# Properties predicted by machine learning for possibly hypothetical materials

- Be4HgTe5 (space group P3m1): ML-r2SCAN and r2SCAN+rVV10 max. polar LO freq. 535 cm-1